Values estimated by a neural network for known or invented materials (not calculations):

When Ba8P5F in P1 is calculated with ML-DFT (r2SCAN), the electronic permittivity by r2SCAN is 7.46.
When Sr2WNO2F3 in Pnma is calculated with ML-hybrid DFT (HSE06), the electronic permittivity is 3.13.
When Ca2LaSbO6 in P2_1/c is calculated with ML-DFT (r2SCAN), the electronic permittivity is 3.82.
We ran ML-DFT (r2SCAN) on LiInMgBN3 in P3m1 and found that its electronic permittivity by r2SCAN is 4.61.
When Rb2NaZrNbS7 in Pnma is calculated with ML-DFT (r2SCAN), the electronic permittivity by r2SCAN is 4.95.
When InO in P6_3/mmc is calculated with ML-DFT (r2SCAN), the electronic permittivity by r2SCAN is 5.75.
We ran ML-r2SCAN+U and HSE06 on Ce2W3O12 in C2/c and found that its electronic permittivity is 3.67.
When Gd2Mn2O7 in P2_1 is calculated with ML-r2SCANh, the electronic permittivity is 6.08.